Estimated by a model fitted to DFT

β-Mo2N(100)/cubic MgS(100) by estimated r2SCAN+rVV10 (remark: this method failed a lab check: work of separation) → work of separation 1.04 J/m²
I4/mmm Ba2ZnN2(101) on Cmc21 Cs2Se3(110) by estimated r2SCAN+rVV10 → work of separation 0.54 J/m²
Pm-3m Ni3Ge(100) on Pm-3m ZrRu(100) by estimated r2SCAN+rVV10 → work of separation 4.86 J/m²
P63/mmc MoSe2(0001) on Fm-3m SrF2(110) by estimated r2SCAN+rVV10 → work of separation 0.31 J/m²
Zr(0001) on top of Zr-terminated SrZrO3(010) (orthorhombic perovskite structure) by estimated r2SCAN+rVV10 (remark: this method failed a lab check: a work of adhesion's change between two substrates) → work of separation 2.06 J/m²
rhombohedral KTbS2(10-14)/tetragonal BaHfN2(001) by estimated r2SCAN+rVV10 → work of separation 1.06 J/m²
P63/mmc Ti(10-11) on Pm-3m RuAl(100) by estimated r2SCAN+rVV10 → work of separation 7.18 J/m²
Pbcn MgTe2O5(001) on F-43m BAs(110) by estimated r2SCAN+rVV10 → work of separation 0.31 J/m²
orthorhombic Sr2Sn(001)/tetragonal Th2N2Te(102) by estimated r2SCAN+rVV10 → work of separation 0.8 J/m²
Pnnm CrB4(001) on Pmc21 InGaN2(110) [wurtzite (10-10)] by estimated r2SCAN+rVV10 (remark: this method failed a lab check: work of separation) → work of separation 2.78 J/m²
bcc Nb(110)/orthorhombic SrSi6N8(110) by estimated r2SCAN+rVV10 (remark: this method failed a lab check: work of separation) → work of separation 3.69 J/m²
monoclinic HfTe3(001)/rhombohedral BaSnF6(01-12) by estimated r2SCAN+rVV10 (remark: this method failed a lab check: work of separation) → work of separation 0.23 J/m²
tetragonal Sr2Nb5O9(001)/trigonal SrZn2As2(10-11) by estimated r2SCAN+rVV10 (remark: this method failed a lab check: work of separation) → work of separation 1.14 J/m²
hexagonal Zr5Al3C(10-10)/cubic SrHg(100) by estimated r2SCAN+rVV10 → work of separation 2.21 J/m²
P63/mmc Zr2InN(0001) on P63/mmc Zn(0001) by estimated r2SCAN+rVV10 → work of separation 3.14 J/m²
AlB2-type YbSi2(11-20)/cubic TmAu(100) by estimated r2SCAN+rVV10 → work of separation 2.49 J/m²
P63/mmc MgMoN2(0001) on R-3 NaBiO3(0001) by estimated r2SCAN+rVV10 → work of separation 3.98 J/m²
cubic TmMg(110)/hexagonal LaSeF(10-10) by estimated r2SCAN+rVV10 (remark: this method failed a lab check: work of separation) → work of separation 1.58 J/m²
Ce(111) on top of ScPO4(100) (zircon structure) by estimated r2SCAN+rVV10 (remark: this method failed a lab check: a work of adhesion's change between two substrates) → work of separation 1.23 J/m²
orthorhombic YGe(111)/orthorhombic Pd2B(010) by estimated r2SCAN+rVV10 → work of separation 2.39 J/m²
Li(110) on top of C(0001) (graphite structure) by estimated r2SCAN+rVV10 (remark: this method failed its lab check) → work of separation 0.75 J/m²
orthorhombic AlGaN2(010) [wurtzite (10-10)]/cubic RuGe(100) by estimated r2SCAN+rVV10 → work of separation 2.31 J/m²
monoclinic Ti8Se3(20-1)/orthorhombic V3B4(110) by estimated r2SCAN+rVV10 → work of separation 4.47 J/m²
PbFCl-type CaHBr(001)/cubic GaSb(100) by estimated r2SCAN+rVV10 → work of separation 0.16 J/m²
hexagonal Cr2AlC(0001)/tetragonal MoO2(001) by estimated r2SCAN+rVV10 → work of separation 3.23 J/m²
orthorhombic AgCuS(010)/antifluorite Na2O(110) by estimated r2SCAN+rVV10 → work of separation 0.76 J/m²
trigonal InSiTe3(0001)/cubic HfO2(111) by estimated r2SCAN+rVV10 → work of separation 0.3 J/m²
orthorhombic Ru5Si3(110)/hexagonal Co(10-10) by estimated r2SCAN+rVV10 → work of separation 4.46 J/m²
hexagonal NbSe2(0001)/rhombohedral TlErS2(0001) by estimated r2SCAN+rVV10 (remark: this method failed a lab check: work of separation) → work of separation 0.26 J/m²
bcc Mo(100)/cubic MnS(100) by estimated r2SCAN+rVV10 (remark: this method failed a lab check: work of separation) → work of separation 2.34 J/m²
I4/mmm In(001) on Fd-3m ZnGa2O4(110) by estimated r2SCAN+rVV10 (remark: this method failed a lab check: work of separation) → work of separation 1.06 J/m²
α-Ti3SiC2(0001)/cubic InP(111)A by estimated r2SCAN+rVV10 (remark: this method failed a lab check: work of separation) → work of separation 3.29 J/m²